# Properties predicted by machine learning for possibly hypothetical materials (not simulated directly)

VGe2/SiGe(001) metal-semiconductor junction by ML-r2SCAN with HSE06 band edges (remark: this method failed a lab check) → Schottky barrier Φn 0.72 eV
a-Al2O3-ZrO2-La2O3-Nb2O5 (26.6 mol% Al2O3, 22.7 mol% La2O3 and 7 mol% Nb2O5, balance ZrO2) by ML-r2SCAN with HSE06's shift (remark: a learned potential made the glass; this method failed a lab check) → estimated Tauc bandgap Eg 4.83 eV
Si1−xGex (x = 0.75)/Si1−xGex (x = 0.125) heterostructure on Si0.25Ge0.75(001) by ML-HSE06+SOC (remark: this method failed a lab check) → conduction band offset of the second layer with respect to the first layer -0.60 eV
crystalline AuMo/a-Al2O3 by ML-r²SCAN (remark: a learned potential made the glass; this method failed a lab check) → metal gate effective work function 4.64 eV
trigonal Y2CaTiO6 (P3, no. 143) by ML-G0W0 with spin-orbit coupling → estimated VBM–CBM gap 5.98 eV
monoclinic AgNb4O10 (C2/m, no. 12), neutral O vacancy (V_O), μ_O at the O-rich limit by ML-r²SCAN → E_f 4.12 eV
Pm-3m RbAu(110) on R-3c TeO3(01-12) by ML-r2SCAN+rVV10 with HSE06 band edges → valence band offset of the film with respect to the substrate 2.97 eV
trigonal CuNiGaF6 (0001) (P-31c, no. 163) by ML-r²SCAN → ionization potential 4.66 eV
Zr5In3Ni6Mo3O15 (P-1) by ML-r²SCAN → incompressibility 117 GPa
SrSc2TiS6 (P212121), interstitial Ni, in the growth that favours it most by ML-r2SCAN+rVV10 with HSE06 band edges (remark: further charges may be stable) → formation energy for EF in the middle of the band gap 0.44 eV
orthorhombic ZnGaPS (Pmn21, no. 31) by ML-r2SCAN+rVV10 (remark: without LO-TO splitting) → highest optical phonon frequency at Γ 391 1/cm
a-S56Sb21Te23 by ML-HSE06 (remark: a learned potential made the glass) → estimated electronic gap not counting tail states 1.52 eV